Properties predicted by machine learning.

We ran ML-r2SCAN with HSE06 band edges on a Mg_Li center in LiMnCrO4 (P4122, tetragonal) (under the most favorable growth conditions for the defect) (remark: further charges may be stable) and found that its defect formation energy at mid-gap is -0.10 eV.

We ran ML-r2SCAN+rVV10 on Bi2Se3(0001) on top of CdZnTe2(001) [zincblende (100)] (remark: this method failed a lab check) and found that its work of separation per unit area is 0.29 J/m2.

We ran ML-HSE06 with spin–orbit coupling on the Al0.6875Ga0.3125Sb/AlAs0.25Sb0.75 heterojunction grown on GaSb(001) (remark: this method failed a lab check) and found that its conduction band offset ΔE_c (positive if lower in Al0.6875Ga0.3125Sb) is -0.18 eV.

We ran ML-DFT-r2SCAN on amorphous Al55Co19B26 (remark: a learned potential made the glass; the modulus is about 15% above a fully relaxed glass's) and found that its tensile modulus is 153 GPa.